Estimated by a model fitted to DFT

ML-r2SCAN+rVV10 run on Pm-3m FeNi3(111) on Fm-3m Na2O(111) (remark: this method failed a lab check: work of separation) finished: separation work = 0.67 J/m^2